# Machine-learning estimates (not calculations)

crystal, functional, remark, valence offset (film less substrate) [eV]
neodymium oxychloride (001)/indium antimonide (110) heterojunction, ML-r²SCAN+rVV10 with HSE06 band edges, 4f levels left out, -3.33
"bismuth triiodide (01-12)/strontium indate (001) heterojunction, lattice match 3", ML-r²SCAN+rVV10 with HSE06 band edges, -, 1.06
P63/mmc MoS2(0001) on P21 Te2O5(001), ML-r²SCAN+rVV10 with HSE06 band edges, -, 2.57
cadmium fluoride (110)/calcium sulfide (100) heterojunction, ML-r²SCAN+rVV10 with HSE06 band edges, -, -3.78